H₉C₅S₂O₂F (Ibam, orthorhombic) was studied in ML-r2SCAN + SOC, where its valence-band spin-splitting energy equals 0.00 meV.
Within ML-r2SCAN + SOC, Ag₂TeS₃ (Cc, monoclinic) is found to have a valence-band spin-splitting energy of 11.66 meV.
Within ML-r2SCAN + SOC, AgPOSe (P2₁, monoclinic) is found to have a valence-band spin-splitting energy of 11.96 meV.
Within ML-r2SCAN + SOC, ScGaWO₆ (P4₂nm, tetragonal) is found to have a valence-band spin-splitting energy of 0.05 meV.
Within ML-r2SCAN + SOC, NH₄Sc(NH₃)F₄ (C2/m, monoclinic) is found to have a valence-band spin-splitting energy of 0.00 meV.
Na₂CaCl₄ (Pnma, orthorhombic) was studied in ML-r2SCAN + SOC, where its valence-band spin-splitting energy equals 0.00 meV.
Cs₂LiAl₃H₁₂ (R-3m, rhombohedral) was studied in ML-r2SCAN + SOC, where its valence-band spin-splitting energy equals 0.00 meV.
Mg₃Zn₂Te₅ (I-4m2, tetragonal) was studied in ML-r2SCAN + SOC, where its valence-band spin-splitting energy equals 0.05 meV.
Within ML-r2SCAN + SOC, FrScH₂Se (C2/m, monoclinic) is found to have a valence-band spin-splitting energy of 0.00 meV.
Na₃PaS₄ (P2/c, monoclinic) was studied in ML-r2SCAN + SOC, where its valence-band spin-splitting energy equals 0.00 meV.
Na3Sc2(FeO3)3 (R-3c) was studied in ML-r2SCAN + SOC, where its valence-band spin-splitting energy equals 0.00 meV.
Within ML-r2SCAN + SOC, NaLiSeCl₆ (P312, trigonal) is found to have a valence-band spin-splitting energy of 10.06 meV.
CsKAg₂Cl₄ (I-42m, tetragonal) was studied in ML-r2SCAN + SOC, where its valence-band spin-splitting energy equals 0.02 meV.
Within ML-r2SCAN + SOC, CdF₂·2H₂O (C2/m, monoclinic) is found to have a valence-band spin-splitting energy of 0.00 meV.
Within ML-r2SCAN + SOC, CsGeIF2 (P21/m) is found to have a valence-band spin-splitting energy of 0.00 meV.
BaZnMo₂O₈ (I-4m2, tetragonal) was studied in ML-r2SCAN + SOC, where its valence-band spin-splitting energy equals 0.01 meV.